Values estimated by a neural network (not calculations)

According to ML-DFT (r2SCAN), Ca5Au4Bi [P4/mmm] has a plasma frequency ω_p of 5.37 eV.
According to ML-r2SCAN+rVV10, the rhombohedral Sb2 Sn1 Te4(01-15) surface [No. 166] has an ionization potential (IP) of 4.75 eV.